Ti3VN4 in Pm-3m, V and Ti on each other's sites, charge: 0 by ML-DFT-r2SCAN -> antisite pair formation energy (nearby sites) 0.13 eV
Sc6Sn2CO in Fm-3m, pair of Sc_Sn and Sn_Sc antisite defects, charge: 0 by ML-DFT-r2SCAN -> antisite pair formation energy (nearby sites) 4.77 eV
NaHf5S8 in P2/m, pair of Na_S and S_Na antisite defects, charge: 0 by ML-DFT-r2SCAN -> antisite pair formation energy (nearby sites) 4.13 eV
FeIr in P4/mmm, pair of Ir_Fe and Fe_Ir antisite defects, charge: 0 by ML-DFT-r2SCAN -> antisite pair formation energy (nearby sites) 0.72 eV
Cd2Te5 in I4/m, pair of Cd_Te and Te_Cd antisite defects, charge: 0 by ML-r²SCAN+rVV10 -> antisite pair formation energy (nearby sites) 1.71 eV
TiAlTe6 in Cmce, pair of Al_Ti and Ti_Al antisite defects, charge: 0 by ML-r²SCAN+rVV10 -> antisite pair formation energy (nearby sites) 1.11 eV
LaRbTiO4 in P4/nmm, pair of Rb_La and La_Rb antisite defects, charge: 0 by ML-DFT-r2SCAN -> antisite pair formation energy (nearby sites) 1.75 eV
Pb2UTeO8 in P21/c, U and Pb on each other's sites, charge: 0 by ML-DFT-r2SCAN -> antisite pair formation energy (nearby sites) 2.55 eV
CoTiW2S6 in P6_3, pair of W_Co and Co_W antisite defects, charge: 0 by ML-r²SCAN+rVV10 -> antisite pair formation energy (nearby sites) 2.73 eV
SrPt2 in Fd-3m, Pt and Sr on each other's sites, charge: 0 by ML-DFT-r2SCAN -> antisite pair formation energy (nearby sites) 4.35 eV
K2As7Pd3Ru7S11 in Pmm2, As and S on each other's sites, charge: 0 by ML-DFT-r2SCAN -> antisite pair formation energy (nearby sites) 0.51 eV
Bi2CeO5 in Cmc21, Bi and Ce on each other's sites, charge: 0 by ML-DFT-r2SCAN -> antisite pair formation energy (nearby sites) 0.79 eV